Approximate values from a learned model for materials that may not exist:

ML-r2SCAN+rVV10 shifted to the HSE06 gap gives PaSc₄CeRb₄S₁₂ (space group No. 146) an optical absorption coefficient for vertical transitions at a wavelength of 589 nm of 0.0 per μm.

ML-r2SCAN shifted to the HSE06 gap predicts that Tl₂SrBa₂O₆ (space group No. 217) has an optical absorption coefficient for vertical transitions at a wavelength of 589 nm of 0.5 per μm.

ML-r2SCAN+rVV10 shifted to the HSE06 gap predicts that SnAl₄Se₇ (space group No. 7) has an optical absorption coefficient for vertical transitions at a wavelength of 589 nm of 0.0 per μm.

ML-r2SCAN+rVV10 shifted to the HSE06 gap gives C₁₂H₈BrN₃OS (space group No. 2) an optical absorption coefficient for vertical transitions at a wavelength of 589 nm of 0.0 per μm.

ML-r2SCAN shifted to the HSE06 gap predicts that Rb2Ag(OCAs)3 (space group P21/c) has an optical absorption coefficient for vertical transitions at a wavelength of 589 nm of 0.0 per μm.

ML-r2SCAN+rVV10 shifted to the HSE06 gap predicts that TiZr₃Se₈ (space group No. 166) has an optical absorption coefficient for vertical transitions at a wavelength of 589 nm of 26.2 per μm.

ML-r2SCAN shifted to the HSE06 gap predicts that TiLiIO₆ (space group No. 65) has an optical absorption coefficient for vertical transitions at a wavelength of 589 nm of 0.0 per μm.

ML-r2SCAN+rVV10 shifted to the HSE06 gap gives C₃₂H₂₀Cl₄Li₂N₂O₈ (space group No. 12) an optical absorption coefficient for vertical transitions at a wavelength of 589 nm of 0.0 per μm.

ML-r2SCAN+rVV10 shifted to the HSE06 gap predicts that C₈H₁₆Cl₂O₂Pt (space group No. 15) has an optical absorption coefficient for vertical transitions at a wavelength of 589 nm of 0.0 per μm.

ML-r2SCAN+rVV10 shifted to the HSE06 gap gives MgGa₂Se₄ (magnesium gallium selenide) (space group No. 11) an optical absorption coefficient for vertical transitions at a wavelength of 589 nm of 0.2 per μm.

ML-r2SCAN+rVV10 shifted to the HSE06 gap gives Cs₂IBr (space group No. 166) an optical absorption coefficient for vertical transitions at a wavelength of 589 nm of 0.0 per μm.

ML-r2SCAN shifted to the HSE06 gap predicts that BaZrAs₂O₈ (space group No. 147) has an optical absorption coefficient for vertical transitions at a wavelength of 589 nm of 0.0 per μm.

ML-r2SCAN shifted to the HSE06 gap gives Sr2PdHfO6 (space group R-3) an optical absorption coefficient for vertical transitions at a wavelength of 589 nm of 0.0 per μm.

ML-r2SCAN shifted to the HSE06 gap predicts that ScCaF₅ (space group No. 71) has an optical absorption coefficient for vertical transitions at a wavelength of 589 nm of 0.0 per μm.

ML-r2SCAN shifted to the HSE06 gap gives Hf2Pt2InAs (space group I-42d) an optical absorption coefficient for vertical transitions at a wavelength of 589 nm of 22.3 per μm.

ML-r2SCAN shifted to the HSE06 gap predicts that K5AgP2 (space group P63/mmc) has an optical absorption coefficient for vertical transitions at a wavelength of 589 nm of 5.4 per μm.

ML-r2SCAN+rVV10 shifted to the HSE06 gap predicts that OsRb₂Se₂IBr₇ (space group No. 33) has an optical absorption coefficient for vertical transitions at a wavelength of 589 nm of 2.4 per μm.

ML-r2SCAN+U shifted to the HSE06 gap predicts that MnCuBr₂O₆ (space group No. 15) has an optical absorption coefficient for vertical transitions at a wavelength of 589 nm of 4.1 per μm.

ML-r2SCAN+rVV10 shifted to the HSE06 gap gives ZnCaBaSb₂ (space group No. 36) an optical absorption coefficient for vertical transitions at a wavelength of 589 nm of 11.8 per μm.

ML-r2SCAN+rVV10 shifted to the HSE06 gap gives CsKPbBr4 (space group Pmmm) an optical absorption coefficient for vertical transitions at a wavelength of 589 nm of 0.0 per μm.

ML-r2SCAN+U shifted to the HSE06 gap gives CrLiSiO₄ (space group No. 91) an optical absorption coefficient for vertical transitions at a wavelength of 589 nm of 0.0 per μm.

ML-r2SCAN shifted to the HSE06 gap predicts that Ga₂CrSbO₆ (space group No. 146) has an optical absorption coefficient for vertical transitions at a wavelength of 589 nm of 0.0 per μm.

ML-r2SCAN+rVV10 shifted to the HSE06 gap predicts that MgSbS₂Cl (space group No. 12) has an optical absorption coefficient for vertical transitions at a wavelength of 589 nm of 0.0 per μm.

ML-r2SCAN shifted to the HSE06 gap gives SiBiSbS₅ (space group No. 12) an optical absorption coefficient for vertical transitions at a wavelength of 589 nm of 0.0 per μm.

ML-r2SCAN+rVV10 shifted to the HSE06 gap predicts that C₁₆H₂₀Fe₄WN₄O₂₀ (space group No. 121) has an optical absorption coefficient for vertical transitions at a wavelength of 589 nm of 1.5 per μm.

ML-r2SCAN+rVV10 shifted to the HSE06 gap gives (NO)(PF₆) (nitrosonium hexafluorophosphate) (space group No. 199) an optical absorption coefficient for vertical transitions at a wavelength of 589 nm of 0.0 per μm.

ML-r2SCAN+rVV10 shifted to the HSE06 gap predicts that CdTe2O6F2 (space group P-3) has an optical absorption coefficient for vertical transitions at a wavelength of 589 nm of 0.0 per μm.

ML-r2SCAN+rVV10 shifted to the HSE06 gap predicts that Sr₃Ba₃Po₄As₂ (space group No. 189) has an optical absorption coefficient for vertical transitions at a wavelength of 589 nm of 6.4 per μm.

ML-r2SCAN+rVV10 shifted to the HSE06 gap gives C6H8GaIN2 (space group P-1) an optical absorption coefficient for vertical transitions at a wavelength of 589 nm of 0.0 per μm.

ML-r2SCAN+rVV10 shifted to the HSE06 gap predicts that SnGa₂In₂S₇ (space group No. 33) has an optical absorption coefficient for vertical transitions at a wavelength of 589 nm of 0.0 per μm.

ML-r2SCAN shifted to the HSE06 gap + SOC gives Fe₂GaInCaI₁₁ (space group No. 12) an optical absorption coefficient for vertical transitions at a wavelength of 589 nm of 7.9 per μm.

ML-r2SCAN+U shifted to the HSE06 gap predicts that CoTi4(AsO4)6 (space group R-3) has an optical absorption coefficient for vertical transitions at a wavelength of 589 nm of 0.0 per μm.